README: all listed values are machine-learned estimates of what the stated method would give and should not be cited as calculations or measurements. Some random noise has been added.

Next is the Ba_{Ge}–Ni_{Ge} center in zinc blende Si0.5Ge0.5 (atomically ordered alloy), where surrogate HSE06 puts the binding energy (positive if they attract) (between neutral defects) at about 1.0 eV.
The binding energy Eb (positive if bound) for neutral pair from neutral constituents obtained with surrogate HSE06 for manganese in an interstitial position complexed with titanium at the yttrium position in cubic Y2O3 (Ia-3, cubic) is about 1.0 eV.
Note on HfGeO₄(001) covered first with 4.3 atoms/nm² of boron and then with Sn(100) (remark: not checked against measurements): relaxed separation work with surrogate r2SCAN is about 0.5 J/m².
[surrogate HSE06] The attachment energy (one extra neutral interstitial joining a neutral cluster, positive if bound) for the vacancy-dopant cluster Bi4V in diamond cubic Si (Fd$\bar{3}$m, #227) after capturing iron at an interstitial site is about 0.50 eV.
In the surrogate r²SCAN+rVV10 description of a film of Re(0001) on rutile-type TiO₂(101) with 0.80 ML of fluorine at the interface (remark: this method failed a lab check: a work of adhesion's change between two substrates), the relaxed separation work (lower of the values for leaving the impurity on the film or on the substrate) is about 0.82 J/m².
The surrogate HSE06 pair binding energy (energy of the isolated neutral defects minus that of the neutral pair) for the 1NN complex of substitutional arsenic on the Se site with a single lanthanum atom replacing Mo in monolayer MoSe₂ is 0.4 eV.
In surrogate r2SCAN, the energy of segregation (dopant at the optimal interface site minus dopant in the semiconductor) associated with an extra zirconium atom between lattice sites located at the SiGe(001)/Zr₂Si boundary (remark: an idealized interface) is about -3.1 eV.
Our surrogate r2SCAN estimate of the relaxed work of separation (cost per unit area of detaching the film, with the impurity on the more favourable face) for the Nb(110)/YB-terminated YB₂(11-21) interface with a sheet density of 1.0e15 nitrogen atoms per cm² (remark: not checked against measurements) is 2.6 J/m².
Going by surrogate r²SCAN+rVV10, the work of separation (relaxed, with the impurity staying on whichever surface gives the lower energy) for Na(110) on N-terminated ε-TaN-type TaN(11-21) with 1.4e15 atoms/cm² of fluorine where the two meet (remark: this method has passed no lab check, and failed one on pairs that react) should be about 1.30 J/m².
The surrogate r2SCAN functional places the segregation energy (final minus initial energy as the dopant leaves the semiconductor interior for the best interface site) for NiSi (MnP type) on Ge(001) with one boron atom in place of a host Ge atom at the interface (remark: an idealized interface) at -0.6 eV.
Estimated impurity-modified work of separation for the Rh(111)/LiF(001) interface after the addition of carbon at a coverage of 1/2 ML (remark: not checked against measurements) (surrogate r2SCAN): about 0.1 J/m².
With surrogate r²SCAN+rVV10, the separation energy per unit area (after relaxation, impurity kept on the side that minimizes the energy) for the Al₃Sc(111)/YOF(0001) stack with 3.5e14 atoms/cm² of hydrogen between the layers (remark: this method failed a lab check: a work of adhesion's change between two substrates) is 0.47 J/m².
Within surrogate HSE06, the binding energy E_b (energy released on pairing) for neutral pair from neutral constituents for La on Zn's site next to interstitial Pd in zinc-blende ZnS (F-43m) comes to 0.9 eV.
The entry for a single chlorine interstitial in the interfacial region of Pt₃Pb (relaxed from COD 1523554)/Si(001) (remark: an idealized interface) records the surrogate r2SCAN best-site segregation energy as about -3.0 eV.
For the separation energy per unit area (after relaxation, impurity kept on the side that minimizes the energy) for NiSi(011) covered first with a sheet density of 1.1e15 chlorine atoms per cm² and then with Pb(001) (remark: not checked against measurements), the surrogate r2SCAN value is 0.59 J/m².
Turning to NiSi₂ on SiGe(001) with interstitial titanium at the interface (remark: an idealized interface), the surrogate r2SCAN segregation energy amounts to -2.47 eV.
